Ni2Te4I (space group C2/m) by ML-HSE => estimated energy gap 0.00 eV
Ga7TcSi7O24(PO4) (space group P1) by ML-HSE => estimated energy gap 3.16 eV
rhombohedral CeSrO₃ (space group R-3c) by ML-HSE => estimated energy gap 4.26 eV
Ag2GeI2Br2 (space group I4/mmm) by ML-HSE => estimated energy gap 1.93 eV
rhombohedral Bi₂Ca₃Te₆ (space group R-3m) by ML-GW (G0W0@r²SCAN) => estimated energy gap 1.43 eV
Rb3Be2PaO6 (space group P-3m1) by ML-HSE => estimated energy gap 4.42 eV
rhombohedral AuSiAs (space group R3m) by ML-HSE => estimated energy gap 1.24 eV
tetragonal In₄La₃Sr (space group P4/mmm) by ML-HSE => estimated energy gap 0.00 eV
NaOH·H2O (space group Pbca) by ML-GW (G0W0@r²SCAN) => estimated energy gap 8.30 eV
Cs3RhCl6 (space group P21/c) by ML-HSE => estimated energy gap 3.52 eV
monoclinic Bi₃Ga₅Cs₆Sb₄As₄ (space group P2₁/c) by ML-HSE => estimated energy gap 1.24 eV
triclinic MnVAs₂O₈ (space group P1) by ML-HSE => estimated energy gap 2.19 eV
monoclinic NiBiBaO₅ (space group P2₁/c) by ML-HSE => estimated energy gap 2.27 eV
ReSSeCl4 (space group I-4) by ML-DD-r²SCANH with spin-orbit coupling => estimated energy gap 3.89 eV
LiPb2CsTe3 (space group C2/m) by ML-HSE => estimated energy gap 1.56 eV
rhombohedral In₂Hg₃Se₅S (space group R3) by ML-HSE => estimated energy gap 0.99 eV
Rb2Bi4Se7 (space group P21/m) by ML-HSE => estimated energy gap 1.42 eV
monoclinic In₂AgLiSe₄ (space group P2/m) by ML-HSE => estimated energy gap 0.05 eV
cubic PdNi₂S₄ (space group Fd-3m) by ML-HSE => estimated energy gap 0.00 eV
orthorhombic Mg₃Nb₂Sb₆Pd₁₀Rh₃ (space group Cmmm) by ML-HSE => estimated energy gap 0.00 eV
La3NO3 (space group Fmm2) by ML-HSE => estimated energy gap 2.42 eV
monoclinic C₁₄H₁₂N₂S₄ (space group P2₁/c) by ML-HSE => estimated energy gap 3.26 eV
AgSCuGe (space group Pma2) by ML-HSE => estimated energy gap 0.27 eV
Ba14Ag13ZnSiSn13 (space group P-6) by ML-HSEsol => estimated energy gap 0.00 eV